Machine-learning estimates, not calculations

estimated r2SCAN+rVV10 predicts that Nb5Se4 (110) (I4/m) with a NdS (100) (Fm-3m) overlayer has a work of separation of 1.02 J/m².
estimated r2SCAN+rVV10 predicts that P4/nmm ZrSiS(001) on P63/mmc Nb2GaC(0001) has a work of separation of 2.75 J/m².
estimated r2SCAN+rVV10 predicts that F-43m InSb(110) on R-3m RbSmS2(10-14) has a work of separation of 0.4 J/m².
estimated r2SCAN+rVV10 predicts that HfRu (110) (Pm-3m) with a Pd3S (001) (Cmcm) overlayer has a work of separation of 3.41 J/m².
estimated r2SCAN+rVV10 predicts that BaF2 (110) covered by Ca (001) (remark: this method failed a lab check: a work of adhesion's change between two substrates) has a work of separation of 0.61 J/m².
estimated r2SCAN+rVV10 gives InP (110) (F-43m) with a FeNi3 (110) (Pm-3m) overlayer (remark: this method failed a lab check: work of separation) a work of separation of 2.91 J/m².
estimated r2SCAN+rVV10 predicts that I4/mmm BaO2(001) on Fm-3m CrN(100) has a work of separation of 0.84 J/m².
estimated r2SCAN+rVV10 predicts that SrHg (111) (Pm-3m) with an Ir2P (110) (Fm-3m) overlayer has a work of separation of 2.23 J/m².
estimated r2SCAN+rVV10 predicts that C2/m Pt3Si(110) on R-3m RbHoSe2(10-14) (remark: this method failed a lab check: work of separation) has a work of separation of 1.16 J/m².
estimated r2SCAN+rVV10 predicts that P-3m1 CaCd2Sb2(0001) on P63/mmc CaIn2P2(0001) has a work of separation of 1.29 J/m².
estimated r2SCAN+rVV10 gives RbDyO2 (10-14) (R-3m) with a NaAlF4 (010) (Cmcm) overlayer a work of separation of 0.73 J/m².
estimated r2SCAN+rVV10 predicts that ZrRh3 (111) (Pm-3m) with a LaPt2 (111) (Fd-3m) overlayer has a work of separation of 3.87 J/m².
estimated r2SCAN+rVV10 predicts that Na2PtO2 (011) (Immm) with a Ti2O3 (11-20) (R-3c) overlayer (remark: this method failed a lab check: work of separation) has a work of separation of 0.54 J/m².
estimated r2SCAN+rVV10 predicts that Fm-3m Co2FeAl(100) on Fm-3m TiN(100) has a work of separation of 2.74 J/m².
estimated r2SCAN+rVV10 gives Pd2Si (10-10) (P-62m) with a Mg (0001) (P6_3/mmc) overlayer a work of separation of 2.46 J/m².
estimated r2SCAN+rVV10 gives P-31m Ta2N(0001) on Pnma Cr3C(010) a work of separation of 6.47 J/m².
estimated r2SCAN+rVV10 predicts that P63/m Nb3S4(10-10) on Pbcn Mo2C(010) has a work of separation of 2.48 J/m².
estimated r2SCAN+rVV10 gives LaOCl (001) (P4/nmm) with a KDyS2 (10-14) (R-3m) overlayer a work of separation of 0.6 J/m².
estimated r2SCAN+rVV10 predicts that CaI2 (0001) (P-3m1) with a GaAs (110) (F-43m) overlayer has a work of separation of 0.19 J/m².
estimated r2SCAN+rVV10 gives P63/mmc Ti2GaC(0001) on Fm-3m CdF2(110) (remark: this method failed a lab check: work of separation) a work of separation of 3.86 J/m².
estimated r2SCAN+rVV10 predicts that MoO2 (−101) covered by Mg (0001) (remark: this method has passed no lab check, and failed one on pairs that react) has a work of separation of 2.07 J/m².
estimated r2SCAN+rVV10 gives Li(110) on CoSi2(111) (fluorite structure) (remark: this method has passed no lab check, and failed one on pairs that react) a work of separation of 2.48 J/m².
estimated r2SCAN+rVV10 gives Cu3Au (100) (Pm-3m) with a V3B4 (001) (Immm) overlayer a work of separation of 4.07 J/m².
estimated r2SCAN+rVV10 gives Ag2SiS3 (10-1) (P2_1/c) with a Ti5Si3 (0001) (P6_3/mcm) overlayer (remark: this method failed a lab check: work of separation) a work of separation of 1.7 J/m².
estimated r2SCAN+rVV10 predicts that ZrGe2 (010) (Cmcm) with a Li (100) (Im-3m) overlayer has a work of separation of 2.4 J/m².
estimated r2SCAN+rVV10 gives Pnnm OsP2(101) on Amm2 BaTiO3(010) a work of separation of 1.2 J/m².
estimated r2SCAN+rVV10 gives Pmn21 WTe2(001) on Pm-3m Ti3AlC(100) a work of separation of 1.04 J/m².
estimated r2SCAN+rVV10 gives HgCdO2 (11-1) (C2/m) with a MgMoO4 (110) (C2/m) overlayer a work of separation of 0.71 J/m².
estimated r2SCAN+rVV10 gives TiN (100) (Fm-3m) with a LiTl (100) (Pm-3m) overlayer a work of separation of 1.26 J/m².
estimated r2SCAN+rVV10 predicts that Ti3AlC (100) (Pm-3m) with an Y2C (10-14) (R-3m) overlayer has a work of separation of 2.24 J/m².
estimated r2SCAN+rVV10 gives BaZrO3 (100) (Pm-3m) with a BaH2 (001) (Pnma) overlayer a work of separation of 1.24 J/m².
estimated r2SCAN+rVV10 predicts that Bi (0001) (R-3m) with a Co2B (211) (I4/mcm) overlayer has a work of separation of 1.5 J/m².